Learned estimates of DFT results for known or invented materials (not simulated directly)

monoclinic Sn12Co4Zn7La14 [#11] by ML-r2SCAN -> estimated band gap 0.00 eV
Cu5ScTe4 [Pm] by ML-r2SCAN+rVV10 -> estimated band gap 0.28 eV
tetragonal TaNi3As6Au3 [#139] by ML-r2SCAN -> estimated band gap 0.00 eV
La14H17BF2O4 [P-1] by ML-r2SCAN+rVV10 -> estimated band gap 0.00 eV
tetragonal Pt4Eu2GeSb3 [#115] by ML-r2SCAN -> estimated band gap 0.00 eV
HfPd8In2 [C2/m] by ML-r2SCAN -> estimated band gap 0.00 eV
monoclinic MoGa2Al3 [#11] by ML-r2SCAN -> estimated band gap 0.00 eV
Li4CuAgBi2 [C2/m] by ML-r2SCAN+rVV10 -> estimated band gap 0.00 eV
monoclinic Sc6SbIO14F2 [#12] by ML-r2SCAN -> estimated band gap 2.99 eV
tetragonal Na2RbK2PSe7 [#114] by ML-r2SCAN+rVV10 -> estimated band gap 1.71 eV
TaAs2S2 [R-3m] by ML-r2SCAN+rVV10 -> estimated band gap 0.00 eV
monoclinic Ag5SF2 [#8] by ML-r2SCAN -> estimated band gap 0.00 eV
monoclinic Zn2CrCO3F5 [#14] by ML-r2SCAN+U -> estimated band gap 3.49 eV
hexagonal ZnCu5Sc3 [#193] by ML-r2SCAN -> estimated band gap 0.00 eV
monoclinic HgPa2Fr2F16 [#15] by ML-r2SCAN -> estimated band gap 1.18 eV
Sr9Sc3Al2N11 [P2] by ML-LAK -> estimated band gap 2.19 eV